Predictions of a model fitted to DFT for possibly hypothetical materials

crystal & space group & case & method & surface formation energy [J/m2] \\
\hline
rhombohedral SnGaCo4V2 & R-3m, no. 166 & (0001) face & ML-r2SCAN & 2.1 \\
CuGaAl2O5 & Pnma & (100) surface & ML-r2SCAN & 1.3 \\
TbCr4Al8 & I4/mmm & (101) surface & ML-r2SCAN & 1.7 \\
BiYIrO6 & R3 & (5-4-13) surface & ML-r2SCAN & 0.8 \\
Cs3Sc4In3B6N8 & P1 & (101) surface & ML-r2SCAN & 0.5 \\
monoclinic VTi3RaBO9 & P21, no. 4 & (111) face & ML-r2SCAN & 1.0 \\
GaSb & I4/mmm & (001) surface & ML-r2SCAN & 0.2 \\
Ca2TiZrO6 & P21/c & (010) surface & ML-r2SCAN & 1.3 \\